| Compound | Space group | Theory | Predicted energy gap [eV] |
|---|---|---|---|
| NaMo3N4 | R3m, #160 | ML-HSE06 hybrid DFT | 0.0 |
| HgMnNpCl6 | P-1, #2 | ML-HSE06 hybrid DFT | 2.5 |
| KGe2As2Se7 | P-4m2, #115 | ML-HSE06 hybrid DFT | 1.3 |
| Na2MgSiO4 | Pc | an ML model of an optimally tuned hybrid with spin-orbit coupling | 8.0 |
| NiYN2 | P21/c | ML-HSE06 hybrid DFT | 0.4 |
| Na5BiF8 | P4332, #212 | ML-HSE06 hybrid DFT | 6.3 |
| silver tetrachloroaluminate | P21/c, #14 | ML-HSE06 hybrid DFT | 5.0 |
| Ac2MgHfS6 | P21/c, #14 | ML-HSE06 hybrid DFT | 3.0 |